Rough figures, taken from calculations and perturbed at random

{"formula": "monoclinic hafnium oxide", "case": "barium substituting for hafnium complexed with fluorine substituting for oxygen", "xc": "approximate HSE06", "remark": "the host may rearrange around Ba_Hf–F_O(+2); a lower state of Ba_Hf–F_O(+2) may be missing; the host may rearrange around Ba_Hf(+1); a lower state of Ba_Hf(+1) may be missing", "association energy (Ba_Hf• + F_O• -> (Ba_Hf–F_O)••, positive = bound) [eV]": 0.74}
{"formula": "monoclinic zirconia", "sg": "#14", "case": "nitrogen substituting for oxygen complexed with silicon substituting for zirconium", "xc": "approximate HSE06", "remark": "the host may rearrange around N_O–Si_Zr(+7); N_O–Si_Zr(+7) may not be converged", "association energy (N_O••••• + Si_Zr• + h⁺ -> (N_O–Si_Zr)•••••••, positive = bound) [eV]": 1.86}
{"formula": "wurtzite gallium nitride", "case": "iron substituting for gallium complexed with magnesium substituting for gallium", "xc": "approximate HSE06", "association energy (neutral defects, positive = bound) [eV]": 0.43}
{"formula": "cubic Sc2O3", "sg": "Ia-3", "case": "Al on Sc's site next to N on O's site", "xc": "approximate HSE06", "association energy (Al_Sc× + N_O•• -> (Al_Sc–N_O)••, positive = bound) [eV]": 0.88}
{"formula": "β-silicon nitride", "sg": "#176", "case": "boron substituting for silicon complexed with boron substituting for silicon", "xc": "approximate HSE06", "association energy (n-type limit, EF = Ec, positive = bound) [eV]": -1.17}
{"formula": "zinc-blende gallium arsenide", "sg": "#216", "case": "arsenic antisite on the gallium site complexed with silicon substituting for gallium", "xc": "approximate HSE06", "association energy (neutral defects, positive = bound) [eV]": 0.26}
{"formula": "zinc-blende SiGe", "sg": "F-43m", "case": "B on Ge's site next to Ga on Si's site, an ordered alloy", "xc": "approximate HSE06", "association energy (neutral defects, positive = bound) [eV]": -0.65}
{"formula": "ordered Hf₀.₅Zr₀.₅O₂", "sg": "#7", "case": "gallium substituting for hafnium complexed with gallium substituting for hafnium, an ordered alloy", "xc": "approximate HSE06", "association energy (Ga_Hf′ + Ga_Hf′ -> (Ga_Hf–Ga_Hf)′′, positive = bound) [eV]": -0.32}